Machine-learning estimates for real and hypothetical materials (not calculations)

[ML-r2SCAN+rVV10 with HSE06 band edges] Sn(100)/Si-terminated La₂SiO₅(010) (X1 oxyorthosilicate structure): electron barrier height = 2.24 eV
[ML-DFT-r2SCAN] amorphous Mn–Al (64 at.% Mn and 36 at.% Al) (remark: a learned potential made the glass): density = 4.79 g cm⁻³
[ML-r2SCAN+rVV10 with HSE06 band edges] orthorhombic CaTiO₃(100)/cubic TiNiSn(110) interface: valence-band offset (CaTiO₃ minus TiNiSn) = -3.38 eV
[ML-DFT-r2SCAN] VBiSr₂O₆ in No. 2: static dielectric constant ε0 = 15.1
[an ML model of a learned potential] amorphous Ge–Si–As–S (17 at.% Ge, 11 at.% Si, 28 at.% As and 44 at.% S): density = 3.05 g cm⁻³
[ML-DFT-PBEsol] YThRh2Ni8 in P6/mmm: compression modulus = 183 GPa
[an ML model of the study of adsorption in HSE06 (starting from r2SCAN's structures)] VMgCuCaSe₄ in No. 36, (100) surface: F adsorption energy (HSE06) = -0.65 eV
[ML-r2SCAN+rVV10 with HSE06 band edges] 1L PdSe₂ on a Td-WTe₂ electrode (remark: this method failed a lab check): electron barrier height = 1.09 eV
[an ML model of the study of adsorption in HSE06+D4 (starting from r2SCAN's structures)] tin monophosphide in No. 194, (101̄1) surface: E_ads(F) from HSE06+D4 = -0.60 eV
[ML-r2SCAN+rVV10] Ni₃P₂Se₈ in No. 164: formation energy from the elements = -0.19 eV per atom
[ML-DFT-r2SCAN] AlZnCu in No. 216: formation energy from the elements = -0.06 eV per atom
[ML-DFT-HSE06] CdMg₂O₃ in No. 15: predicted band gap Eg = 3.44 eV
[ML-r2SCAN+rVV10] amorphous phosphorus magnesium oxide (Mg/(P+Mg) = 0.18) (remark: a learned potential made the glass): E_form = -2.42 eV per atom
[ML-r2SCAN+rVV10 with HSE06 band edges] anti-ThCr2Si2-type La₂BiO₂(103)/orthorhombic AlGaN₂(100) [wurtzite (11-20)] Schottky contact (remark: this method failed a lab check): electron barrier height = 1.69 eV
[ML-r2SCAN+rVV10 with HSE06 band edges] orthorhombic CaTiO₃(100)/hexagonal WSe₂(0001) interface: valence-band offset (CaTiO₃ minus WSe₂) = -2.46 eV
[ML-r2SCAN and HSE06] Ca₂Cu₂Ge₄O₁₃ in No. 11: static dielectric constant ε0 = 8.3